Learned estimates of DFT results for real and hypothetical materials

- amorphous Al0.6Ge0.4O1.7 on GaN: ML-r²SCAN with hybrid band edges (remark: a learned potential made the glass; this method failed a lab check) electron barrier 1.88 eV
- Ti2SbTe2 (2L): ML-r²SCAN+rVV10 (remark: this method failed a lab check) work of separation 0.382 J/m²
- Ca(111) coating on olivine-type BeAl2O4(100): ML-r²SCAN+rVV10 (remark: this method failed a lab check) work of separation 1.89 J/m²
- LiYSn6O10 (P1): ML-r²SCAN, quasi-harmonic to first order mean linear thermal expansion at 300 K by r2SCAN 8.9 10⁻⁶/K
- In2CuAgAs2P2Se12 (P2_1/c, monoclinic): ML-r²SCAN+rVV10 hole mass 2.53 m_e
- GaN(000-1) covered by La3S4: ML-r²SCAN interface energy 1.42 J/m²
- amorphous gallium-indium-selenium (32 at.% Ga, 17 at.% In and 51 at.% Se): ML-r²SCAN+rVV10 (remark: a learned potential made the glass) formation energy -0.56 eV/atom
- amorphous cobalt-iron-zirconium-boron (76 at.% Co, 9 at.% Fe, 8 at.% Zr and 7 at.% B): ML-r²SCAN (remark: a learned potential made the glass) density 8.34 g/cm³
- LiSr4SiS4 (Pban, orthorhombic), at T = 300 K: ML-r²SCAN isotopically pure lattice thermal conductivity 4.1 W/(m K)
- Cs2HfTe3 (Cm, monoclinic), (100) surface: ML-r²SCAN+rVV10 ionization potential 2.95 eV
- Si0.75Ge0.25/Si0.40625Ge0.53125Sn0.0625 on Si0.65625Ge0.34375(001): ML-HSE06 + SOC (remark: this method failed a lab check) electron barrier from the first layer into the second 0.19 eV
- Sn2WO4 (P4_2/mcm, tetragonal), (113) surface: ML-r²SCAN+rVV10 work function 4.07 eV
- 1L HfS2 contacted by ZrTe2: ML-r²SCAN+rVV10 with HSE06 band edges (remark: this method failed a lab check) electron barrier 0.29 eV
- CuMn2CrO6 (C2/m, monoclinic), native oxygen interstitial (O_i): ML-r²SCAN with HSE06 band edges (remark: further charges may be stable) transition level above valence band (0/-1) 1.65 eV
- C12H13Br2OP (Cc, monoclinic): ML-r²SCAN+rVV10 electron effective mass 5.3 m_e
- WMo2Te6 (P-6m2, hexagonal), molybdenum-on-tellurium antisite (MoTe), in the growth limit that most favours this defect: ML-r²SCAN+rVV10 with HSE06 band edges (remark: further charges may be stable) formation energy with Fermi level in mid gap 4.46 eV